## HfTa4Ni (P-3m1)
ML-r2SCAN meta-GGA results
visible light transmission (VLT) through a 10 nm film: 20.2 %

## Ba2RhAu (#11)
ML-r2SCAN meta-GGA results
visible light transmission (VLT) through a 10 nm film: 29.1 %

## Ca2Ga4AgZn3 (#44)
ML-r2SCAN meta-GGA results
visible light transmission (VLT) through a 10 nm film: 24.8 %

## Ta3Ru2 (#123)
ML-r2SCAN meta-GGA results
visible light transmission (VLT) through a 10 nm film: 19.1 %